Estimated by a model fitted to DFT

crystal  system  functional  remark  0/-1 ionization level above the VBM [eV]
4H-SiC  Pd replacing a C atom next to an extra, interstitial C atom  surrogate HSE06  shallow levels aren't counted  2.23